Estimated by a model fitted to DFT

estimated r²SCAN+rVV10 run on hexagonal YSi2(10-10) on top of Li2CeP2(10-11) (remark: this method failed a lab check: work of separation) finished: work of separation = 1 J/m²